# Estimates from a network trained on simulations for known or invented materials (not first-principles results)

1. Si2OsSe2 in #14, temperature: 300: ML-r²SCAN+rVV10 isotope-pure κ_ph at T = 300 K, averaged over directions (BTE, r2SCAN) 19.6 W/(m K)
2. Ba4PdO6 in #62: ML-r2SCAN isotope-pure κ_ph at T = 300 K, averaged over directions (BTE, r2SCAN) 2.25 W/(m K)
3. Ba3Sc2Mg2Zn3O11 in #216, temperature: 300: ML-r2SCAN isotope-pure κ_ph at T = 300 K, averaged over directions (BTE, r2SCAN) 3.20 W/(m K)
4. SmGaTe2 in P21/m, at 300 K: ML-r²SCAN+rVV10 lattice thermal conductivity without isotope scattering 1.13 W/(m K)
5. ZnGa2GeN4 in #121: ML-r2SCAN isotope-pure κ_ph at T = 300 K, averaged over directions (BTE, r2SCAN) 103 W/(m K)
6. Ca2HfO4 in #55, temperature: 300: ML-r2SCAN isotope-pure κ_ph at T = 300 K, averaged over directions (BTE, r2SCAN) 9.2 W/(m K)
7. Li2S2 in P42/mnm, at 300 K: ML-r2SCAN lattice thermal conductivity without isotope scattering 5.0 W/(m K)
8. WCd7Zn8Si16P32 in #82, at T = 300 K: ML-r2SCAN lattice thermal conductivity without isotope scattering 10.0 W/(m K)
9. CaMg5Zn2Sb2P8 in #12, at T = 300 K: ML-r2SCAN lattice thermal conductivity without isotope scattering 2.57 W/(m K)
10. Ba2FeSbSe5 in #62, at T = 300 K: ML-r²SCAN+rVV10 lattice thermal conductivity without isotope scattering 1.07 W/(m K)
11. LiIn5S8 in #216, at T = 300 K: ML-r2SCAN lattice thermal conductivity without isotope scattering 4.0 W/(m K)
12. Na2Lu2B2TeO10 in P21/c, at 300 K: ML-r2SCAN lattice thermal conductivity without isotope scattering 3.4 W/(m K)
13. Na4GeTe3As4 in #5, at T = 300 K: ML-r2SCAN lattice thermal conductivity without isotope scattering 0.46 W/(m K)
14. LaSiTe2 in P21/c, temperature: 300: ML-r²SCAN+rVV10 isotope-pure κ_ph at T = 300 K, averaged over directions (BTE, r2SCAN) 1.19 W/(m K)
15. CdAl2TiSb4 in #121, temperature: 300: ML-r2SCAN isotope-pure κ_ph at T = 300 K, averaged over directions (BTE, r2SCAN) 8.2 W/(m K)
16. VAsP2I2O12 in #2, at T = 300 K: ML-r2SCAN lattice thermal conductivity without isotope scattering 3.07 W/(m K)